This document contains no calculations or measurements, only machine-learned estimates of what each named method would give. Some random noise has been added.

Turning to the Co(0001)-on-Pt-ended delafossite-type PtCoO2(0001) interface carrying Zr at an areal density of 10.4 nm^-2 (remark: this method has passed no lab check, and failed one on pairs that react), the estimated r2SCAN+rVV10 relaxed film-substrate work of separation amounts to about 5.29 J/m².
Note on Au(001)/WB(112) (α-MoB structure) with 5.2 O atoms per square nanometre between film and substrate (remark: this method has passed no lab check, and failed one on pairs that react): relaxed work of adhesion with estimated r2SCAN+rVV10 is 0.90 J/m2.
The estimated r2SCAN+rVV10 functional places the work of adhesion (energy per area to part the interface into relaxed surfaces, leaving the impurity where the energy is lower) for the Co(0001)/N-ended δ-MoN-type MoN(11-20) stack with S at a coverage of 0.43 ML between the layers (remark: this method has passed no lab check, and failed one on pairs that react) at 0.57 J/m2.
When the Sc(0001)/B-ended aluminium diboride-type ZrB2(0001) junction incorporating H at a dose of 1.2e15 cm^-2 (remark: not checked against measurements) is treated with estimated r2SCAN, the relaxed work of separation (impurity left on the energetically preferred surface) is about 6.0 J/m².
If estimated r2SCAN+rVV10 is used for the CuZn(110)/rhombohedral MoB2-type MoB2(01-12) boundary decorated with 13.0 atoms of H per square nanometre (remark: this method has passed no lab check, and failed one on pairs that react), the resulting relaxed film-substrate work of separation is about 1.2 J/m2.
Estimated r2SCAN+rVV10 predicts the interfacial work of separation (both surfaces relaxed, impurity retained by the one that binds it more strongly) for In(101)/Ni2Si(210) (Co2Si structure) with an amount of B equivalent to 0.42 ML between film and substrate (remark: this method has passed no lab check, and failed one on pairs that react) to be about 1.6 J/m².
Note that the estimated r2SCAN+rVV10 work of adhesion (energy per area to part the interface into relaxed surfaces, leaving the impurity where the energy is lower) for an interface holding S at a coverage of 1/2 ML between Ru(0001) and CaF2(111) (fluorite structure) (remark: this method failed a lab check: a work of adhesion's change between two substrates) is 0.4 J/m2.
